Predictions of a model fitted to DFT (not simulated directly)

Rh3 Ta1 Ti2 (space group P4/mmm, No. 123) / ML-r2SCAN / elastic modulus c<sub>33</sub>: 313 GPa